Machine-learning estimates, not calculations

ML-predicted HSE06 run on c-Si, complex formed by a substitutional Pt impurity and Be at an interstitial site (remark: shallow levels aren't counted) finished: (+/0) donor level above the valence band = 0.43 eV